Calculated results with some random noise added

approximate HSE predicts that the Sr$_{\mathrm{Hf}}$–Va$_{\mathrm{O}}$ center in o-hafnia (Pca2$_{1}$, #29) has an E(-4/-2) - E$_{VBM}$ of 5.27 eV.

approximate HSE predicts that B on C's site next to Ge on Si's site in 4H-SiC (P63mc) has an E(0/+1) - E$_{VBM}$ of -0.16 eV.